# Neural-network predictions for materials that may not exist (not calculations)

Q: What does ML-r²SCAN+rVV10 give for single-layer BiOBr contacted by Ta(111)?
A: The unrelaxed interfacial cleavage energy is 0.8 J/m2.

Task: estimate the ML-r²SCAN+rVV10 result for single-layer SnS contacted by TiTe2.
Answer: unrelaxed interfacial cleavage energy 0.3 J/m2

Q: What does ML-r²SCAN+rVV10 give for single-layer α-In2Se3 (tetrahedral In down) contacted by TaN(110)?
A: The unrelaxed interfacial cleavage energy is 4.7 J/m2.

Task: estimate the ML-r²SCAN+rVV10 result for single-layer PtTe2 contacted by Ru(10-10).
Answer: unrelaxed interfacial cleavage energy 2.3 J/m2

Task: estimate the ML-r²SCAN+rVV10 result for single-layer WSSe (Se side down) contacted by TiN(100).
Answer: unrelaxed interfacial cleavage energy 0.6 J/m2

Task: estimate the ML-r²SCAN+rVV10 result for single-layer phosphorene contacted by Co(0001).
Answer: unrelaxed interfacial cleavage energy 3.3 J/m2

Q: What does ML-r²SCAN+rVV10 give for single-layer WSSe (S side down) contacted by TiTe2?
A: The unrelaxed interfacial cleavage energy is 0.3 J/m2.

Task: estimate the ML-r²SCAN+rVV10 result for single-layer MoSi2N4 contacted by Al(111).
Answer: unrelaxed interfacial cleavage energy 0.3 J/m2

Q: What does ML-r²SCAN+rVV10 give for monolayer PbI2 on ZrSiSe?
A: The unrelaxed interfacial cleavage energy is 0.2 J/m2.

Task: estimate the ML-r²SCAN+rVV10 result for monolayer ZrS3 on Ca2N.
Answer: unrelaxed interfacial cleavage energy 3.2 J/m2

Q: What does ML-r²SCAN+rVV10 give for monolayer BiOI on Rh(110)?
A: The unrelaxed interfacial cleavage energy is 1.1 J/m2.

Q: What does ML-r²SCAN+rVV10 give for single-layer SnS contacted by Ru(10-11)?
A: The unrelaxed interfacial cleavage energy is 3.2 J/m2.

Q: What does ML-r²SCAN+rVV10 give for monolayer α-In2Se3 (tetrahedral In down) on Cu(111)?
A: The unrelaxed interfacial cleavage energy is 0.7 J/m2.

Q: What does ML-r²SCAN+rVV10 give for single-layer Bi2Te3 contacted by In(101)?
A: The unrelaxed interfacial cleavage energy is 0.5 J/m2.

Q: What does ML-r²SCAN+rVV10 give for single-layer ZrSe2 contacted by TiC(100)?
A: The unrelaxed interfacial cleavage energy is 0.5 J/m2.

Task: estimate the ML-r²SCAN+rVV10 result for monolayer SnS on PdTe2.
Answer: unrelaxed interfacial cleavage energy 0.4 J/m2

Task: estimate the ML-r²SCAN+rVV10 result for single-layer SnO contacted by Td-WTe2.
Answer: unrelaxed interfacial cleavage energy 0.2 J/m2

Task: estimate the ML-r²SCAN+rVV10 result for single-layer ZrNCl contacted by Ni(111).
Answer: unrelaxed interfacial cleavage energy 0.4 J/m2

Task: estimate the ML-r²SCAN+rVV10 result for single-layer BiOI contacted by Pt(100).
Answer: unrelaxed interfacial cleavage energy 1.0 J/m2

Task: estimate the ML-r²SCAN+rVV10 result for monolayer WSSe (Se side down) on Tl(0001).
Answer: unrelaxed interfacial cleavage energy 0.4 J/m2

Task: estimate the ML-r²SCAN+rVV10 result for single-layer WSe2 contacted by Sc(0001).
Answer: unrelaxed interfacial cleavage energy 1.8 J/m2

Task: estimate the ML-r²SCAN+rVV10 result for single-layer ZrSe2 contacted by RhTe2.
Answer: unrelaxed interfacial cleavage energy 0.3 J/m2

Task: estimate the ML-r²SCAN+rVV10 result for single-layer SnSe2 contacted by HfN(100).
Answer: unrelaxed interfacial cleavage energy 3.0 J/m2

Q: What does ML-r²SCAN+rVV10 give for single-layer α-In2Se3 (octahedral In down) contacted by AuAl2(111)?
A: The unrelaxed interfacial cleavage energy is 1.4 J/m2.